Estimates, from a fitted model

ML-estimated thermal conductivity [W/(m K)]:
Sr(HO)2 is 8.1
Al2TeO4 is 3.87
CdIn<sub>4</sub>P<sub>4</sub>Te is 4.68
Zn<sub>0.95</sub>Be<sub>0.05</sub>Se is 7.4
HfRhP is 6.9
Nd2Ge2O7 is 2.21
Mg2GaAgO4 is 5.5
Y<sub>3</sub>Fe<sub>5</sub>S<sub>12</sub> is 2.91
Gd<sub>6</sub>Al<sub>43</sub>V<sub>4</sub> is 9.7
Ba<sub>3</sub>P<sub>2</sub> is 0.98
Mg<sub>2</sub>GeS<sub>4</sub> is 2.12
CsTlI2 is 0.372
Sr<sub>2.96</sub>Y<sub>1.04</sub>Bi<sub>3</sub> is 1.00
cubic Al<sub>2</sub>Ge<sub>0.3</sub>Mg<sub>3</sub>O<sub>12</sub>Si<sub>2.7</sub> (space group Ia-3d) is 3.97
Cu<sub>3</sub>CrBr<sub>3.8</sub>Se<sub>0.2</sub> is 0.97
Cu<sub>3</sub>SnP<sub>7</sub> is 3.26
KRh1.6Hf0.4O2 is 3.96
Rb0.97K0.03F is 1.71
Rb<sub>2</sub>Pd<sub>3</sub>O<sub>4</sub> is 3.30
tetragonal Nd<sub>2</sub>ZnO<sub>4</sub> (space group I4/mmm) is 2.79
BaBe<sub>2</sub>P<sub>2</sub> is 4.01
Er<sub>2</sub>Yb<sub>2</sub>Sc<sub>2</sub>Si<sub>6</sub>O<sub>21</sub> is 4.13
cubic AgCo<sub>1.04</sub>Sn<sub>0.96</sub>Se<sub>4</sub> (space group Fd-3m) is 0.78
Si<sub>2</sub>Pd is 29.5
MgTiSe3 is 1.22
NaSbBr<sub>6</sub> is 0.70
Ge<sub>0.94</sub>In<sub>0.06</sub> is 10.8
Pd(SeO<sub>4</sub>)<sub>2</sub> is 6.2
Tb<sub>4</sub>Ga<sub>2</sub>Ir<sub>2</sub>S<sub>4</sub>O<sub>9</sub> is 3.60
La<sub>0.5</sub>Nd<sub>0.5</sub>PtGe is 6.1
SnZnAs0.8P1.2 is 3.29
SiAg3As7 is 0.90